Within ML-HSE06, S on Zn's site in SrZnS2 (Pmc21) (remark: further charges may be stable) is found to have a transition level below conduction band (+1/0) of 2.38 eV.

Within ML-r2SCAN, RuZrSr3O7 (I4mm) is found to have a Poisson ratio of 0.275.

Tb3Li4Ge4 (Immm) was studied in ML-r2SCAN, where its reflectance (450 nm) equals 44.0 %.

Within ML-r2SCAN, RuNb5 (Cmmm) is found to have a wavelength (dip in reflectance) of 440 nm.

Zn3Co2Hf3 (P-62m) was studied in ML-r2SCAN, where its bulk over shear modulus equals 2.63.

RhBa2O6 (P21/c) was studied in ML-r2SCAN, where its density equals 5.64 g/cm³.

Er2S5O13 (P-1) was studied in ML-r2SCAN+rVV10 shifted to the HSE06 gap, where its birefringence at 589 nm equals 0.125.

Ga2Pd3Mg3 (Cmcm) was studied in ML-r2SCAN, where its resistivity times mean free path equals 14.3 ×10⁻¹⁶ Ω m².

Within ML-r2SCAN, a neutral Ru monovacancy in Ir2Ni3Ru3 (Pmmm) is found to have a change of the net moment by a vacancy of 0.010 μB.

Li3Sr3Bi2Sb (P-62m) was studied in ML-r2SCAN+rVV10, where its hole mass (in the ab plane) equals 0.61 m_e.

Within ML-r2SCAN, YbCaCs2Sb2 (P-4m2) is found to have a r2SCAN gap without the coupling of 0.36 eV.

Within ML-r2SCAN, InTa(P2O7)2 (Pna21) is found to have a universal anisotropy index of 0.94.